Machine-learning estimates, not calculations

With ML-HSE06, we obtain for a nearest-neighbor pair of substitutional Na on the Hf sublattice and a Mg atom occupying a Hf site in HfZrO4 in Pc (an ordered alloy) (remark: shallow levels aren't counted) a -1/-2 transition level relative to the CBM (downward) of 4.12 eV. With ML-estimated HSE06, we obtain for C on Hf's site next to Sr on Si's site in hafnon, HfSiO4 (remark: shallow levels aren't counted) a CBM-referenced depth of ε(-2/-4) of 1.65 eV. With surrogate HSE06, we obtain for Cu on Si's site next to interstitial F in α-quartz SiO2 (remark: shallow levels aren't counted) an energy of the +1/0 transition below the conduction band bottom of 7.15 eV. Calculations on Fe on Cd's site next to a vacancy of Te in zinc-blende CdTe with ML-predicted HSE06 (remark: shallow levels aren't counted) yield a ε(+2/0) measured down from the conduction band edge of 0.43 eV. Calculations on substitutional Nb on the Ga site in the first coordination shell of S occupying one P site in zinc-blende GaP with estimated HSE06 (remark: shallow levels aren't counted) yield a +1/0 transition level relative to the CBM (downward) of 0.59 eV. With ML-HSE06, we obtain for an extra H atom between lattice sites adjacent to the Be interstitial in bixbyite Sc2O3 (remark: shallow levels aren't counted) a transition level below conduction band (+3/+1) of 2.78 eV. With ML-estimated HSE06, we obtain for Zn on Y's site next to interstitial Na in C-type Y2O3 (remark: shallow levels aren't counted) a 0/-2 transition level relative to the CBM (downward) of 0.72 eV. Calculations on a substitutional Pd impurity neighboring vanadium in an interstitial position in diamond-cubic Ge with estimated HSE06 (remark: shallow levels aren't counted) yield a transition level below conduction band (0/-1) of 0.12 eV.